Neural-network predictions for materials that may not exist:

formula & symmetry & method & lowest plasmon frequency [eV] \\
\hline
Zr$_5$Mg$_2$Te & Amm2, No. 38 & ML-DFT (r2SCAN) & 16 \\
Sn$_4$ZnPd$_3$Ca$_2$ & P-4m2, No. 115 & ML-DFT (r2SCAN) & 12 \\